Surrogate-model predictions

Within ML-predicted r²SCAN+rVV10, a β-Ta2N(10-10)/rhombohedral ZnSnF6(01-12) stack (remark: this method failed a lab check: work of separation) is found to have a work of separation per unit area of 3.1 J m⁻². Within ML-predicted r²SCAN+rVV10, Pb(001)/MgSiN2(100) (β-NaFeO2 structure) (remark: this method failed its lab check) is found to have an interface separation energy of 0.9 J m⁻². Ta(110)/Ta3N5(011) (pseudobrookite structure) was studied in ML-predicted r²SCAN+rVV10 (remark: this method failed its lab check), where its interface separation energy equals 2.9 J m⁻². Within ML-predicted r²SCAN+rVV10, a perovskite LaLuO3(100)/rhombohedral RbHoO2(0001) stack is found to have a work of separation per unit area of 0.3 J m⁻². Within ML-predicted r²SCAN+rVV10, a MAX-phase Ti2GaN(0001)/hexagonal LaBr3(10-10) stack (remark: this method failed a lab check: work of separation) is found to have a work of separation per unit area of 0.9 J m⁻². Within ML-predicted r²SCAN+rVV10, Cmcm YGe3(010) on Im-3m Li(110) is found to have a work of separation per unit area of 2.3 J m⁻². Within ML-predicted r²SCAN+rVV10, an orthorhombic YGe(010)/tetragonal Bi2O2Se(103) stack (remark: this method failed a lab check: work of separation) is found to have a work of separation per unit area of 1.8 J m⁻². P63/mcm Nb5N6(0001) on F-43m HfPdSn(100) was studied in ML-predicted r²SCAN+rVV10 (remark: this method failed a lab check: work of separation), where its work of separation per unit area equals 2.2 J m⁻².